Predictions of a model fitted to DFT for real and hypothetical materials (not first-principles results):

With ML-r2SCAN, we obtain for NbRuPdPt (Pmmm) a predicted energy band gap of 0.00 eV.

With ML-r2SCAN+rVV10, we obtain for C₂₀H₁₅BrO₃S (P2₁, monoclinic) a predicted energy band gap of 2.99 eV.

Calculations on Ag2Be2GeTe5 (P21) with ML-r2SCAN+rVV10 yield a predicted energy band gap of 0.53 eV.

With ML-r2SCAN, we obtain for Zr4PtCu (Cmmm) a predicted energy band gap of 0.00 eV.

Calculations on CaLaV₄Si₂ (P6̄m2, hexagonal) with ML-r2SCAN yield a predicted energy band gap of 0.00 eV.

With ML-r2SCAN, we obtain for Ag₂PdO₅ (C2/c, monoclinic) a predicted energy band gap of 0.00 eV.

Calculations on TaBeVSi₂Ru₃ (I4/mcm, tetragonal) with ML-r2SCAN yield a predicted energy band gap of 0.00 eV.

Calculations on Li5MgSbO6 (P-31c) with ML-r2SCAN yield a predicted energy band gap of 4.57 eV.